Estimates, from a fitted model

# ML-estimated linear thermal expansion coefficient [10⁻⁶/K]; ML-estimated hardness [GPa]; ML-estimated thermal conductivity [W/(m K)]; ML-estimated Debye temperature [kelvins]
Zr3V4Mo6, 6.7 6.2 30.8 340
CaGe2N2O2, 7.5 9 6.4 470
Nb0.1O0.9S2, 22 1.7 3.07 200
Sr3Tb2H6Mo3O18, 13 3.7 1.58 330
Ho3PdAg3Ge2, 14 4.1 11.0 270
Zn2FeH6, 22 3.3 2.20 460
BeAs2O4, 20 3.4 3.07 310
CuSi, 13 6.7 46.2 430
VCsSb2, 21 2.1 2.11 140
CsHgBrCl, 41 0.39 0.339 95
Mn0.92Fe0.08O2 (P42/mnm), 7.0 12 13.5 670
AgBi3Te5 (C2/m), 17 0.79 0.77 140
BiS3, 15 1.5 1.45 200
SrAgSb2 (P4/nmm), 18 1.8 13.3 220
Hf2O, 7.8 9 22.8 370
TiSi0.076C0.874, 9 19 31.2 890